# Output of a DFT surrogate for possibly hypothetical materials

According to ML-r2SCAN shifted to the HSE06 gap, Th4HfO10 [P2_1/m] has a birefringence at long wavelengths of 0.0175.

According to ML-r2SCAN shifted to the HSE06 gap, K5SrH7 [Cmcm] has a birefringence at long wavelengths of 0.0067.

According to ML-r2SCAN+rVV10 shifted to the HSE06 gap, C14H10NiY2O5 [P2/c] has a birefringence at long wavelengths of 0.247.

At the ML-r2SCAN shifted to the HSE06 gap level, V2La5RbO13 [C2/m] shows a birefringence at long wavelengths of 0.033.

At the ML-r2SCAN+U shifted to the HSE06 gap level, VCrF6 [P-1] shows a birefringence at long wavelengths of 0.035.

According to ML-r2SCAN+rVV10 shifted to the HSE06 gap, ordered Ba0.5Sr0.5Sb [P-62m] has a birefringence at long wavelengths of 0.88.

According to ML-r2SCAN+U+rVV10 shifted to the HSE06 gap, W6LiCCl18 [P1] has a birefringence at long wavelengths of 0.135.

According to ML-r2SCAN+rVV10 shifted to the HSE06 gap, C24H20I2N4O10 [P-1] has a birefringence at long wavelengths of 0.51.

According to ML-r2SCAN+rVV10 shifted to the HSE06 gap, SbAlO3 [P2_1/c] has a birefringence at long wavelengths of 0.090.

At the ML-r2SCAN+rVV10 shifted to the HSE06 gap level, Lu2Rb3K3Cl12 [R-3] shows a birefringence at long wavelengths of 0.0034.

According to ML-r2SCAN+rVV10 shifted to the HSE06 gap, CeCsTe2 [R-3m] has a birefringence at long wavelengths of 0.100.

At the ML-r2SCAN shifted to the HSE06 gap level, Ba3B3NbSi2O14 [Cm] shows a birefringence at long wavelengths of 0.036.

According to ML-r2SCAN+rVV10 shifted to the HSE06 gap, Bi2Se2S [P21/m] has a birefringence at long wavelengths of 0.56.

At the ML-r2SCAN+U shifted to the HSE06 gap level, VNiFrF6 [Imma] shows a birefringence at long wavelengths of 0.0165.

At the ML-r2SCAN+rVV10 shifted to the HSE06 gap level, CsAsSeS [P2_1/c] shows a birefringence at long wavelengths of 0.33.

At the ML-r2SCAN shifted to the HSE06 gap level, GaNdSr2O5 [Cm] shows a birefringence at long wavelengths of 0.028.

According to ML-r2SCAN shifted to the HSE06 gap with spin–orbit coupling, Pb2SrCs3F9 [P-3m1] has a birefringence at long wavelengths of 0.0027.

According to ML-r2SCAN shifted to the HSE06 gap, TlRuS2O8 [C2/m] has a birefringence at long wavelengths of 0.061.

According to ML-r2SCAN shifted to the HSE06 gap, LiSr2C3H [P4/mbm] has a birefringence at long wavelengths of 0.30.

According to ML-r2SCAN+U shifted to the HSE06 gap, ZnV4Mg3Y8Te24 [P2_1] has a birefringence at long wavelengths of 0.220.

At the ML-r2SCAN shifted to the HSE06 gap level, UZrS4 [I4_1md] shows a birefringence at long wavelengths of 0.162.

According to ML-r2SCAN shifted to the HSE06 gap, K2Ga2O7H6 [Aea2] has a birefringence at long wavelengths of 0.0111.

According to ML-r2SCAN+rVV10 shifted to the HSE06 gap, KSb [P2_12_12_1] has a birefringence at long wavelengths of 0.49.

At the ML-r2SCAN shifted to the HSE06 gap level, Zn2SiSnSbP3 [P-1] shows a birefringence at long wavelengths of 0.192.

At the ML-r2SCAN shifted to the HSE06 gap level, TaNaO2 [R3m] shows a birefringence at long wavelengths of 0.85.

According to ML-r2SCAN shifted to the HSE06 gap, C6H8N2 [P2_1/c] has a birefringence at long wavelengths of 0.28.

At the ML-r2SCAN+rVV10 shifted to the HSE06 gap level, C10H10BFN4O4S [P21212] shows a birefringence at long wavelengths of 0.28.

According to ML-r2SCAN+U shifted to the HSE06 gap, KEuF4 [P21/c] has a birefringence at long wavelengths of 0.0161.

At the ML-r2SCAN+rVV10 shifted to the HSE06 gap level, SnCaSr2S4 [P4_2/mmc] shows a birefringence at long wavelengths of 0.32.

According to ML-r2SCAN+U shifted to the HSE06 gap, Ni2P2O7 [P1] has a birefringence at long wavelengths of 0.030.

According to ML-r2SCAN+rVV10 shifted to the HSE06 gap, Cs2Sb [Pnma] has a birefringence at long wavelengths of 0.32.

At the ML-r2SCAN shifted to the HSE06 gap level, CuAuF6 [P21/c] shows a birefringence at long wavelengths of 0.95.